Estimates from a network trained on simulations for known or invented materials (not first-principles results):

a-SiN$_{0.786}$ (density 2.818 g/cm³) by ML-r²SCAN+rVV10 (remark: a learned potential made the glass) => Young's modulus 207 GPa
amorphous Si62Zr20B18 oxynitride with 17% N by ML-r²SCAN+rVV10 (remark: a learned potential made the glass) => Young's modulus 81 GPa
amorphous zirconium aluminum tin oxide (Al/(Zr+Al+Sn) = 0.19, Sn/(Zr+Al+Sn) = 0.06) by ML-r²SCAN+rVV10 (remark: a learned potential made the glass) => Young's modulus 142 GPa
a-Se-Te-Si-S (34 at.% Te, 15 at.% Si and 14 at.% S, balance Se) by ML-r²SCAN+rVV10 (remark: a learned potential made the glass) => Young's modulus 14.7 GPa
amorphous Si56Nb44 oxide by ML-r²SCAN+rVV10 (remark: a learned potential made the glass) => Young's modulus 58 GPa
amorphous Si66Ca20Zr14 oxide by ML-r²SCAN+rVV10 (remark: a learned potential made the glass) => Young's modulus 71 GPa
amorphous zinc tin boron silicon oxide (Sn/(Zn+Sn+B+Si) = 0.25, B/(Zn+Sn+B+Si) = 0.25, Si/(Zn+Sn+B+Si) = 0.06) by ML-r²SCAN+rVV10 (remark: a learned potential made the glass) => Young's modulus 93 GPa
amorphous sodium aluminum zirconium silicon oxide (Al/(Na+Al+Zr+Si) = 0.31, Zr/(Na+Al+Zr+Si) = 0.19, Si/(Na+Al+Zr+Si) = 0.17) by ML-r²SCAN+rVV10 (remark: a learned potential made the glass) => Young's modulus 78 GPa
a-W-H-N (26 at.% H and 13 at.% N, balance W, density 1.806 g/cm³) by ML-r²SCAN+rVV10 (remark: a learned potential made the glass) => Young's modulus 181 GPa
a-Ga-Se-Te (38 at.% Se and 23 at.% Te, balance Ga) by ML-r²SCAN+rVV10 (remark: a learned potential made the glass) => Young's modulus 32.9 GPa
Fe-Ni-Nb metallic glass (14 at.% Ni and 14 at.% Nb, balance Fe) by ML-r2SCAN meta-GGA (remark: a learned potential made the glass; the modulus is about 15% above a fully relaxed glass's) => Young's modulus 142 GPa
amorphous Sr74Zr21Ta5 oxynitride with 82% N by ML-r²SCAN+rVV10 (remark: a learned potential made the glass) => Young's modulus 51.5 GPa
amorphous magnesium gallium oxide (Ga/(Mg+Ga) = 0.28) by ML-r²SCAN+rVV10 (remark: a learned potential made the glass) => Young's modulus 120 GPa
amorphous La63Ni37 by ML-r2SCAN meta-GGA (remark: a learned potential made the glass; the modulus is about 15% above a fully relaxed glass's) => Young's modulus 31.9 GPa
amorphous boron zinc silicon oxide (Zn/(B+Zn+Si) = 0.31, Si/(B+Zn+Si) = 0.08) by ML-r²SCAN+rVV10 (remark: a learned potential made the glass) => Young's modulus 55 GPa
amorphous Ni42Cu31B25Al2 by ML-r2SCAN meta-GGA (remark: a learned potential made the glass; the modulus is about 15% above a fully relaxed glass's) => Young's modulus 128 GPa
a-Si-O (17 at.% O, balance Si, density 2.261 g/cm³) by ML-r²SCAN+rVV10 (remark: a learned potential made the glass) => Young's modulus 105 GPa
a-Fe-B-P-In (32 at.% B, 11 at.% P and 6 at.% In, balance Fe) by ML-r2SCAN meta-GGA (remark: a learned potential made the glass; the modulus is about 15% above a fully relaxed glass's) => Young's modulus 170 GPa
amorphous Hf44La29Sr27 oxynitride with 44% N by ML-r²SCAN+rVV10 (remark: a learned potential made the glass) => Young's modulus 85 GPa
a-Se-Sb-Nb (22 at.% Sb and 21 at.% Nb, balance Se) by ML-r²SCAN+rVV10 (remark: a learned potential made the glass) => Young's modulus 29.5 GPa
amorphous silicon boron tin oxide (Si$_{0.78}$B$_{0.18}$Sn$_{0.04}$O$_{1.91}$) by ML-r²SCAN+rVV10 (remark: a learned potential made the glass) => Young's modulus 55 GPa
amorphous As30Sb15Se34Ta21 by ML-r²SCAN+rVV10 (remark: a learned potential made the glass) => Young's modulus 37.1 GPa
a-YGe (density 1.830 g/cm³) by ML-r²SCAN+rVV10 (remark: a learned potential made the glass) => Young's modulus 67 GPa
amorphous W51Zr49 oxide by ML-r²SCAN+rVV10 (remark: a learned potential made the glass) => Young's modulus 63 GPa
amorphous Sr83Zr17 at 2.341 g/cm³ by ML-r²SCAN+rVV10 (remark: a learned potential made the glass) => Young's modulus 25.3 GPa
amorphous germanium tantalum oxide (Ge$_{0.83}$Ta$_{0.17}$O$_{2.085}$) by ML-r²SCAN+rVV10 (remark: a learned potential made the glass) => Young's modulus 53 GPa
amorphous Mo62B29N9 by ML-r2SCAN meta-GGA (remark: a learned potential made the glass; the modulus is about 15% above a fully relaxed glass's) => Young's modulus 251 GPa
a-AlNbHfSiON (17.5 at.% Al, 7.2 at.% Nb, 6.1 at.% Hf, 5 at.% Si, 59.7 at.% O and 4.5 at.% N) by ML-r²SCAN+rVV10 (remark: a learned potential made the glass) => Young's modulus 129 GPa
amorphous silicon boron aluminum zinc oxide (B/(Si+B+Al+Zn) = 0.28, Al/(Si+B+Al+Zn) = 0.12, Zn/(Si+B+Al+Zn) = 0.09) by ML-r²SCAN+rVV10 (remark: a learned potential made the glass) => Young's modulus 54 GPa
Zr-Ni-P-B metallic glass (14 at.% Ni, 7 at.% P and 5 at.% B, balance Zr) by ML-r2SCAN meta-GGA (remark: a learned potential made the glass; the modulus is about 15% above a fully relaxed glass's) => Young's modulus 84 GPa
a-Te-S-O-Ge (27 at.% S, 20 at.% O and 17 at.% Ge, balance Te) by ML-r²SCAN+rVV10 (remark: a learned potential made the glass) => Young's modulus 21.8 GPa
a-Sb-Te-Se (37 at.% Te and 10 at.% Se, balance Sb) by ML-r²SCAN+rVV10 (remark: a learned potential made the glass) => Young's modulus 23.0 GPa